Machine-learning estimates, not calculations

surrogate HSE06 gives a nearest-neighbor pair of an oxygen interstitial and an extra, interstitial chromium atom in monoclinic ZrO2 (space group P21/c) a binding energy associated with Cr_i(+2) + O_i(-2) → Cr_i–O_i(0) of 1.38 eV.
ML-HSE06 gives Y on Be's site next to interstitial F in bromellite (BeO) (remark: shallow levels aren't counted) a depth of the +2/+1 level below the CBM of 9.12 eV.
estimated HSE06 predicts that Fe on interstitial sites in the 0 charge state in InGaAs2 (ordered zinc-blende) has a migration barrier of 0.33 eV.
ML-estimated HSE06 predicts that Be at a site normally held by Mg as a nearest neighbour of a single In atom replacing Mg in MgO (space group Fm-3m) has a binding energy (positive if they attract) (between neutral defects) of 0.51 eV.
estimated HSE06 predicts that a complex of Sc at a B site and a Cu interstitial in h-BN has a binding energy (positive if they attract) (Sc_B(0) + Cu_i(+2) → Sc_B–Cu_i(+2)) of 1.02 eV.
ML-HSE06 gives the nearest-neighbour pair of the N interstitial and substitutional Mg on the Si site in 4H-SiC an equilibrium binding energy at the valence band's top of 1.56 eV.
ML-predicted HSE06 gives the Zr_Si-Na_i pair in sinoite (Si2N2O) a pair binding energy (Zr_Si(0) + Na_i(-1) → Zr_Si–Na_i(-1)) of 1.61 eV.
ML-predicted HSE06 predicts that Mg occupying one Y site with substitutional Ti on the Y site as its nearest neighbour in bixbyite Y2O3 has a binding energy (positive if they attract) (between neutral defects) of 3.3 eV.
estimated HSE06 predicts that a nearest-neighbor pair of Sc on the Si site and a Ge atom occupying a Si site in silicon has a charge-neutral pair binding energy of 0.19 eV.
ML-estimated HSE06 predicts that La at a site normally held by Ge adjacent to the La_Ge substitutional defect in rutile GeO2 (space group P42/mnm) (remark: shallow levels aren't counted) has a +1/0 level relative to the VBM of 0.7 eV.
ML-HSE06 predicts that a magnesium atom occupying a zirconium site paired with a selenium atom occupying an oxygen site in zircon (ZrSiO4) has a binding energy (positive if they attract) (Mg_Zr(-1) + Se_O(+2) → Mg_Zr–Se_O(+1)) of 2.68 eV.
surrogate HSE06 gives the Mo_In-Si_In complex in bixbyite In2O3 (space group Ia-3) a binding energy (positive if they attract) (Mo_In(+2) + Si_In(+1) → Mo_In–Si_In(+3)) of -0.1 eV.
surrogate HSE06 gives substitutional Ta on the Si site directly beside Al substituting for Si in beta-Si3N4 (space group P63/m) (remark: shallow levels aren't counted) a transition level above valence band (0/-1) of 4.39 eV.
ML-predicted r2SCAN predicts that Ge_Zn bound to a nearest-neighbour Zn vacancy carrying total charge -2 in ZnSe (zinc-blende) has a hopping barrier for long-range diffusion of 1.54 eV.
surrogate HSE06 predicts that the V_Hf defect adjacent to Zn on the Zr sublattice in Hf0.5Zr0.5O2 in hafnia's polar orthorhombic form, with Hf and Zr in alternate (001) planes (remark: shallow levels aren't counted) has an energy of the +1/0 transition above the valence band top of 0.59 eV.
ML-estimated HSE06 gives a complex of nitrogen on the oxygen site and scandium replacing a cerium atom in fluorite CeO2 (remark: shallow levels aren't counted) a +6/+4 level, VBM-referenced of 0.74 eV.